Estimates for ideal, clean interfaces

formula & method & remark & work of separation W_sep [J/m2] \\
\hline
BaO(100)/LaLuO₃(100) & surrogate r²SCAN+rVV10 & - & 0.84 \\
P-62m TaN(10-11) on Cmcm YGe(010) & surrogate r²SCAN+rVV10 & - & 2.52 \\
LaPd₃(110)/SrCl₂(110) & surrogate r²SCAN+rVV10 & this method failed a lab check: work of separation & 0.75 \\
hexagonal La(0001)/MgTiO₃(011̄2) & surrogate r²SCAN+rVV10 & this method failed a lab check: work of separation & 1.57 \\
InI(001)/RbTmS₂(101̄1) & surrogate r²SCAN+rVV10 & - & 0.49 \\
Al(110)/tetragonal HfO₂(101) & surrogate r²SCAN+rVV10 & this method failed a lab check: work of separation & 1.11 \\
P₂O₅(100)/cubic BN(110) & surrogate r²SCAN+rVV10 & - & 0.55 \\
Cu(100)/BaTe₂(100) & surrogate r²SCAN+rVV10 & this method failed a lab check: work of separation & 1.3 \\
YGe₃(010)/TiRe(100) & surrogate r²SCAN+rVV10 & - & 4.52 \\
Pd(111)/InBi(001) & surrogate r²SCAN+rVV10 & - & 1.82 \\
NdZn(110)/WTe₂(001) & surrogate r²SCAN+rVV10 & - & 1.18 \\
R-3m NaTmS2(10-14) on P21/c LaTaO4(100) & surrogate r²SCAN+rVV10 & - & 1.02 \\
Bi₃Se₄(0001)/TaNi₂(112) & surrogate r²SCAN+rVV10 & - & 2.32 \\
Pm-3m ScPt(110) on C2/c PrNbO4(22-1) & surrogate r²SCAN+rVV10 & this method failed a lab check: work of separation & 1.57 \\
Nb₃Si₂(110)/ThTe(110) & surrogate r²SCAN+rVV10 & - & 2.59 \\
ZrNi₃(0001)/Na₂S(110) & surrogate r²SCAN+rVV10 & this method failed a lab check: work of separation & 1.31 \\
HfH₂(112)/tetragonal ZrO₂(001) & surrogate r²SCAN+rVV10 & this method failed a lab check: work of separation & 1.94 \\
YB₁₂(111)/V₆C₅(0001) & surrogate r²SCAN+rVV10 & - & 5.64 \\
Cr₃C₂(001)/YCrO₃(100) & surrogate r²SCAN+rVV10 & this method failed a lab check: work of separation & 2.48 \\
Ni₃N(0001)/Mo(111) & surrogate r²SCAN+rVV10 & - & 4.63 \\
AlGaAs₂(112) [zincblende (110)]/LaGaO₃(100) & surrogate r²SCAN+rVV10 & - & 1.73 \\
Ni₃N(112̄1)/hexagonal C(0001) & surrogate r²SCAN+rVV10 & - & 0.38 \\
cubic La(111)/NbIr(110) & surrogate r²SCAN+rVV10 & - & 3.19 \\
Li(110) on Ti-ended Ti2SC(0001) (211 MAX structure) & surrogate r²SCAN+rVV10 & this method has passed no lab check, and failed one on pairs that react & 2.15 \\
Be(0001)/Nb₃Se₄(101̄0) & surrogate r²SCAN+rVV10 & - & 1.51 \\
Ta₂Si(211)/IrSb₃(110) & surrogate r²SCAN+rVV10 & this method failed a lab check: work of separation & 2.82 \\
LaPd₃(110)/Cu₂O(110) & surrogate r²SCAN+rVV10 & this method failed a lab check: work of separation & 2.89 \\
TiSi(110)/TaON(100) & surrogate r²SCAN+rVV10 & this method failed a lab check: work of separation & 1.62 \\
Pnnm CuSe2(010) on I-42m Zr3GeO8(101) & surrogate r²SCAN+rVV10 & this method failed a lab check: work of separation & 0.59 \\
P6222 TaGe2(10-10) on P-3m1 HfTe2(0001) & surrogate r²SCAN+rVV10 & - & 1.03 \\
ScB₂(0001)/Pt₃Si(101̄) & surrogate r²SCAN+rVV10 & - & 4.52 \\
SrTl(110)/SrMg(111) & surrogate r²SCAN+rVV10 & - & 1.14 \\